Surrogate-model predictions for real and hypothetical materials (not simulated directly).

When niobium pentoxide (space group Cm) is calculated with ML-r2SCAN, the Debye sound velocity vD is 3.92 km s⁻¹.